Surrogate-model predictions for known or invented materials (not calculations).

With ML-r²SCAN+rVV10, we obtain for a-Zr0.51B0.49O0.841N0.609 (remark: a learned potential made the glass) a density of 4.29 g/cm³.
With ML-r²SCAN+rVV10, we obtain for a-(La2O3)0.333(ZrO2)0.587(SiO2)0.08 (remark: a learned potential made the glass) a density of 5.74 g/cm³.
Calculations on a-Zr52Ge26Sb17Se5 with ML-r²SCAN+rVV10 (remark: a learned potential made the glass) yield a density of 6.52 g/cm³.
With ML-r²SCAN+rVV10, we obtain for a-As23Te49S28 (remark: a learned potential made the glass) a density of 4.70 g/cm³.
Calculations on a-(Ta2O5)0.66(Al2O3)0.23(Y2O3)0.11 with ML-r²SCAN+rVV10 (remark: a learned potential made the glass) yield a density of 6.71 g/cm³.
Calculations on a-(SiO2)0.82(CaO)0.07(ZnO)0.06(ZrO2)0.05 with ML-r²SCAN+rVV10 (remark: a learned potential made the glass) yield a density of 2.53 g/cm³.
Calculations on a-(ZnO)0.468(SnO2)0.363(Al2O3)0.117(Ga2O3)0.053 with ML-r²SCAN+rVV10 (remark: a learned potential made the glass) yield a density of 5.52 g/cm³.
With ML-r²SCAN+rVV10, we obtain for a-(Al2O3)0.454(Y2O3)0.227(HfO2)0.252(TiO2)0.067 (remark: a learned potential made the glass) a density of 4.95 g/cm³.
Calculations on a-(In2O3)0.538(SnO2)0.338(ZnO)0.123 with ML-r²SCAN+rVV10 (remark: a learned potential made the glass) yield a density of 6.76 g/cm³.
Calculations on a-Ge39Te35Se26 with ML-r²SCAN+rVV10 (remark: a learned potential made the glass) yield a density of 5.01 g/cm³.
Calculations on Fe77Co5P18 metallic glass with ML-DFT-r2SCAN (remark: a learned potential made the glass) yield a density of 7.25 g/cm³.
With ML-r²SCAN+rVV10, we obtain for amorphous Si67La33 oxynitride with 16% N (remark: a learned potential made the glass) a density of 4.05 g/cm³.
Calculations on amorphous Sn52Ga41Ni7 oxide with ML-r²SCAN+rVV10 (remark: a learned potential made the glass) yield a density of 6.13 g/cm³.
Calculations on amorphous Sb55Al37B8 oxynitride with 32% N with ML-r²SCAN+rVV10 (remark: a learned potential made the glass) yield a density of 4.98 g/cm³.
With ML-r²SCAN+rVV10, we obtain for a-Si0.42La0.28B0.17Al0.13O1.513N0.132 (remark: a learned potential made the glass) a density of 3.82 g/cm³.
Calculations on a-B0.5Te0.26Ca0.24O1.357N0.102 with ML-r²SCAN+rVV10 (remark: a learned potential made the glass) yield a density of 3.63 g/cm³.
Calculations on a-(ZnO)0.974(Al2O3)0.026 with ML-r²SCAN+rVV10 (remark: a learned potential made the glass) yield a density of 5.35 g/cm³.
With ML-r²SCAN+rVV10, we obtain for a-(GeO2)0.613(La2O3)0.135(Bi2O3)0.092(WO3)0.16 (remark: a learned potential made the glass) a density of 5.70 g/cm³.
With ML-DFT-r2SCAN, we obtain for Ni61Zr26Ti13 metallic glass (remark: a learned potential made the glass) a density of 7.67 g/cm³.
Calculations on a-(SnO2)0.684(In2O3)0.23(Ga2O3)0.086 with ML-r²SCAN+rVV10 (remark: a learned potential made the glass) yield a density of 6.57 g/cm³.
With ML-r²SCAN+rVV10, we obtain for amorphous Fe56Zr25Si13Bi6 oxide (remark: a learned potential made the glass) a density of 5.12 g/cm³.
With ML-r²SCAN+rVV10, we obtain for a-Ge34As41Se25 (remark: a learned potential made the glass) a density of 4.82 g/cm³.
Calculations on a-(SiO2)0.48(ZnO)0.42(GeO2)0.1 with ML-r²SCAN+rVV10 (remark: a learned potential made the glass) yield a density of 3.54 g/cm³.
Calculations on Fe64Mo15Cu7Si14 metallic glass with ML-DFT-r2SCAN (remark: a learned potential made the glass) yield a density of 7.76 g/cm³.
Calculations on a-Si0.4Ti0.35B0.21Mg0.04O0.889N0.644 with ML-r²SCAN+rVV10 (remark: a learned potential made the glass) yield a density of 3.05 g/cm³.
With ML-r²SCAN+rVV10, we obtain for a-(Y2O3)0.94(Al2O3)0.06 (remark: a learned potential made the glass) a density of 5.01 g/cm³.
Calculations on a-(TeO2)0.67(Al2O3)0.136(SiO2)0.193 with ML-r²SCAN+rVV10 (remark: a learned potential made the glass) yield a density of 4.53 g/cm³.
With ML-r²SCAN+rVV10, we obtain for a-(MgO)0.913(La2O3)0.087 (remark: a learned potential made the glass) a density of 3.78 g/cm³.
With ML-r²SCAN+rVV10, we obtain for amorphous Si82Co12P6 oxide (remark: a learned potential made the glass) a density of 2.43 g/cm³.
Calculations on a-HfO2–ZrO2 (97 mol% HfO2, 3 mol% ZrO2) with ML-r²SCAN+rVV10 (remark: a learned potential made the glass) yield a density of 9.43 g/cm³.
With ML-r²SCAN+rVV10, we obtain for a-(SnO2)0.648(Nb2O5)0.099(ZrO2)0.187(ZnO)0.066 (remark: a learned potential made the glass) a density of 5.98 g/cm³.
With ML-r²SCAN+rVV10, we obtain for a-Si0.29B0.29Al0.27Zr0.15O0.772N0.632 (remark: a learned potential made the glass) a density of 3.18 g/cm³.